Learned estimates of DFT results:

When F-43m ZnS(110) on I4/mmm Sr2TiO4(001) is calculated with ML-r²SCAN+rVV10 with HSE06 band edges, the valence offset (film less substrate) is 0.99 eV.
We ran ML-r²SCAN+rVV10 with HSE06 band edges on the Ba₃In₂O₆(001) (I4/mmm)/boron nitride (110) (F4̄3m) heterojunction and found that its valence offset (film less substrate) is -0.04 eV.
We ran ML-r²SCAN+rVV10 with HSE06 band edges on Pm-3m Rb3AuO(110) on R-3 Ba2BiSbO6(01-12) and found that its valence offset (film less substrate) is 0.34 eV.
We ran ML-r²SCAN+rVV10 with HSE06 band edges on the zinc oxide (112̄0) (P6₃mc)/calcium pyrotantalate (100) (Fd3̄m) heterojunction and found that its valence offset (film less substrate) is -0.96 eV.
We ran ML-r²SCAN+rVV10 with HSE06 band edges on P3121 BaZnO2(10-10) on I4/mmm Ba2ZrO4(001) and found that its valence offset (film less substrate) is 0.08 eV.
We ran ML-r²SCAN+rVV10 with HSE06 band edges on Fm-3m LiF(100) on P3121 GeO2(10-10) and found that its valence offset (film less substrate) is -1.25 eV.
When the cadmium sulfide (110) (F4̄3m)/copper(I) sulfide (101) (P4₃2₁2) heterojunction is calculated with ML-r²SCAN+rVV10 with HSE06 band edges, the valence offset (film less substrate) is -0.97 eV.
When the barium hydride chloride (101) (P4/nmm)/potassium lutetium sulfide (0001) (R3̄m) heterojunction is calculated with ML-r²SCAN+rVV10 with HSE06 band edges, the valence offset (film less substrate) is -3.02 eV.
When the indium phosphide (100) (F4̄3m)/germanium(100) (Fd3̄m) heterojunction is calculated with ML-r²SCAN+rVV10 with HSE06 band edges, the valence offset (film less substrate) is -0.98 eV.
When the strontium oxide (100) (Fm3̄m)/HoNiSb(110) (F4̄3m) heterojunction is calculated with ML-r²SCAN+rVV10 with HSE06 band edges (remark: 4f levels left out), the valence offset (film less substrate) is -3.51 eV.
We ran ML-r²SCAN+rVV10 with HSE06 band edges on the barium telluride (100) (Fm3̄m)/copper gallium sulfide (101) (I4̄2d) heterojunction and found that its valence offset (film less substrate) is 0.11 eV.
When the hafnium oxide (100) (Pca2₁)/cesium auride (110) (Pm3̄m) heterojunction, lattice match 3 is calculated with ML-r²SCAN+rVV10 with HSE06 band edges, the valence offset (film less substrate) is -3.37 eV.
When the cadmium selenide (110) (F4̄3m)/hafnium oxide (110) (Fm3̄m) heterojunction, lattice match 3 is calculated with ML-r²SCAN+rVV10 with HSE06 band edges, the valence offset (film less substrate) is 1.79 eV.
When the yttrium oxyfluoride (0001) (R3̄m)/BaMg₂P₂(0001) (P3̄m1) heterojunction is calculated with ML-r²SCAN+rVV10 with HSE06 band edges, the valence offset (film less substrate) is -4.04 eV.
We ran ML-r²SCAN+rVV10 with HSE06 band edges on the barium peroxide (001) (I4/mmm)/Ba₅Nb₄O₁₅(0001) (P3̄m1) heterojunction and found that its valence offset (film less substrate) is 1.10 eV.
When the molybdenum disulfide (0001) (R3m)/lanthanum disilicate (011) (P2₁/c) heterojunction is calculated with ML-r²SCAN+rVV10 with HSE06 band edges, the valence offset (film less substrate) is 0.20 eV.